Learned estimates of DFT results for possibly hypothetical materials.

When a film of Ga on a-HfSiO4, with 4.5 interfacial O atoms per nm² is calculated with ML-r²SCAN (remark: a learned potential made the glass; this method failed a lab check), the effective work function is 4.74 eV.
We ran ML-r²SCAN on a film of largely disordered CrZr on a-HfO2 (remark: a learned potential made the glass; this method failed a lab check) and found that its effective work function is 3.55 eV.
We ran ML-r²SCAN on a film of Au3Co on a-ZrO2 (remark: a learned potential made the glass; this method failed a lab check) and found that its effective work function is 4.70 eV.
We ran ML-r²SCAN on a film of Ti3W on a-SiO2 (remark: a learned potential made the glass; this method failed a lab check) and found that its effective work function is 3.73 eV.
We ran ML-r²SCAN on a film of CaHf on a-ZrO2, with 4.5 interfacial O atoms per nm² (remark: a learned potential made the glass; this method failed a lab check) and found that its effective work function is 3.50 eV.
We ran ML-r²SCAN on a film of crystalline Nb3Al on a-Al2O3, with 2 interfacial O atoms per nm² (remark: a learned potential made the glass; this method failed a lab check) and found that its effective work function is 3.95 eV.
When a film of W3Sr on a-Al2O3 is calculated with ML-r²SCAN (remark: a learned potential made the glass; this method failed a lab check), the effective work function is 3.28 eV.
We ran ML-r²SCAN on Nb3Lu on amorphous HfSiO4 (remark: a learned potential made the glass; this method failed a lab check) and found that its effective work function is 3.79 eV.